Rough figures, taken from calculations and perturbed at random

HfSiO4 (I4_1/amd), aluminum–vacancy defect pair (Al_Si–V_O); approximate HSE06; binding energy of the complex for Al_Si^- + V_O^2- ⇌ (Al_Si–V_O)^3- (energy released on pairing) -1.59 eV
zinc-blende GaAs (F-43m), As on Ga's site next to As on Ga's site; approximate HSE06 (remark: the host may rearrange around As_Ga–As_Ga(0)); binding energy of the complex for neutral pair from neutral constituents (energy released on pairing) 0.04 eV
zinc-blende AlAs (F-43m), migration of the antimony interstitial, singly positive; approximate HSE06; 3D migration barrier 1.07 eV
orthorhombic Si2N2O (Cmc2_1), migration of the palladium interstitial, net charge 0; approximate HSE06; energy barrier for migration along [0 0 1] 0.16 eV
wurtzite BeO (P6_3mc), hydrogen–hydrogen defect pair (H_i–H_i); approximate HSE06; binding energy of the complex for neutral pair from neutral constituents (energy released on pairing) 4.84 eV
monoclinic HfO2 (P2_1/c), indium–sulfur defect pair (In_Hf–S_O); approximate HSE06 (remark: a level of In_Hf–S_O may be missing); (3+/+) CTL below the CBM 3.42 eV
wurtzite GaN, iron–scandium defect pair (Fe_Ga–Sc_Ga); approximate HSE06; (+/0) CTL above the VBM -0.15 eV
h-BN (P63/mmc), O on N's site next to O on N's site; approximate HSE06; binding energy of the complex for neutral pair from neutral constituents (energy released on pairing) 2.46 eV
hexagonal La2O3 (P-3m1), yttrium–zirconium defect pair (Y_La–Zr_La); approximate HSE06; binding energy of the complex for Y_La^0 + Zr_La^+ ⇌ (Y_La–Zr_La)^+ (energy released on pairing) 0.21 eV
rock-salt MgO (Fm-3m), migration of the gold interstitial, singly negative; approximate r²SCAN; 3D migration barrier 1.75 eV
4H-SiC (P6_3mc), phosphorus–vacancy defect pair (P_C–V_C); approximate HSE06; binding energy of the complex for P_C^+ + V_C^+ ⇌ (P_C–V_C)^2+ (energy released on pairing) 0.11 eV
alpha-quartz SiO2 (P3_221), aluminum–fluorine defect pair (Al_Si–F_O); approximate HSE06; (+/0) CTL below the CBM 7.32 eV
wurtzite AlN, beryllium–yttrium defect pair (Be_Al–Y_Al); approximate HSE06 (remark: the host may rearrange around Be_Al–Y_Al(+1)); (+/0) CTL above the VBM 0.33 eV
diamond cubic Si (Fd-3m), vacancy–fluorine defect pair (V_Si–F_i); approximate HSE06; binding energy of the complex for neutral pair from neutral constituents (energy released on pairing) 2.79 eV
β-Ga2O3 (C2/m), tin–vacancy defect pair (Sn_Ga–V_O); approximate HSE06 (remark: at or just beyond a band edge in HSE06); (+/-) CTL above the VBM 4.42 eV
hafnium zirconium oxide HfZrO4 (Pc), nitrogen–silicon defect pair (N_O–Si_Hf), ordered alloy; approximate HSE06 (remark: N_O–Si_Hf(+7) may not be converged; N_O–Si_Hf(+5) has rearranged away from the named sites; N_O–Si_Hf(+5) may not be converged); (7+/5+) CTL above the VBM 1.05 eV
cubic ZnSe, nitrogen–vacancy defect pair (N_Se–V_Se); approximate HSE06; binding energy of the complex for N_Se^- + V_Se^2+ ⇌ (N_Se–V_Se)^+ (energy released on pairing) 0.94 eV
InGaZnO4 (P2/m), vacancy of O next to a vacancy of O, an ordered alloy; approximate HSE06; (2+/0) CTL below the CBM -0.23 eV
garnet Y3Al5O12 (Ia-3d), migration of the molybdenum interstitial, doubly positive, unpaired electrons: 2; approximate r²SCAN; 3D migration barrier 1.19 eV
wurtzite ZnO (P6_3mc), nitrogen–vacancy defect pair (N_O–V_Zn); approximate HSE06 (remark: N_O–v_Zn can rearrange into a lower defect); binding energy of the complex for neutral pair from neutral constituents (energy released on pairing) 2.27 eV
α-quartz GeO2 (P3_121), migration of the titanium interstitial, net charge +4; approximate r²SCAN; energy barrier for migration along [0 0 1] 0.92 eV
α-SnO, fluorine–hydrogen defect pair (F_O–H_i); approximate HSE06; binding energy of the complex for neutral pair from neutral constituents (energy released on pairing) 0.75 eV
monoclinic ZrO2, nitrogen–vacancy defect pair (N_O–V_O); approximate HSE06; (4+/+) CTL below the CBM 3.61 eV
TiC (Fm-3m), H migration by the interstitial mechanism, rock-salt; approximate r²SCAN; 3D migration barrier 0.45 eV